ML-r2SCAN+rVV10 shifted to the HSE06 gap predicts that Cs3InY2S6 (space group C2/m) has an optical anisotropy Δn (589 nm) of 0.10.

ML-DFT-r2SCAN gives TaCoAuRh (space group Pmmm, #47) a 13 component of the elastic stiffness tensor in Voigt notation of 176 GPa.